README: all listed values are machine-learned estimates of what the stated method would give and should not be cited as calculations or measurements. Some random noise has been added.

For the interstitial detachment energy (cost of moving the added interstitial far from the cluster, all species neutral) for the complex formed when W at an interstitial site joins a complex of one vacancy and three Be on adjoining lattice sites in germanium, the ML-predicted HSE06 value is 2.7 eV.
Going by ML-predicted HSE06, the binding energy (separated minus paired, all defects neutral) for the 1NN complex of interstitial Ag with Ti at a site normally held by Ge in germanium should be about 1.7 eV.
The complex binding energy (sum of the two neutral formation energies minus that of the neutral pair) for a pair of adjacent defects in germanium comprising one Co atom in an interstitial position and Y occupying one Ge site, according to ML-predicted HSE06, is about 2.0 eV.
In the ML-predicted HSE06 description of Ni at a site normally held by Ge and In substituting for Si on neighbouring sites in SiGe, the pair dissociation energy (energy needed to split the neutral pair into isolated neutral defects) is about 0.2 eV.
For a vacancy with two Mg and two P on neighbouring lattice sites in germanium, the ML-predicted HSE06 total neutral-cluster binding energy is 5.1 eV.
ML-predicted HSE06 puts the pair dissociation energy (energy needed to split the neutral pair into isolated neutral defects) for a complex of Cr at a site normally held by Ge and one In atom in place of a host Ge atom at nearest-neighbour separation in SiGe, ordered as zinc blende (the real alloy is random) at 1.0 eV.
With exchange and correlation described by ML-predicted HSE06, the interstitial binding energy (relative to the existing neutral cluster and a distant neutral interstitial, positive if bound) for silicon containing a single N interstitial attached to a dopant-vacancy complex of composition ZnV is 4.2 eV.
The entry for Ru on the Si sublattice and Na on the Si sublattice side by side in Si records the ML-predicted HSE06 neutral complex binding energy as 1.62 eV.
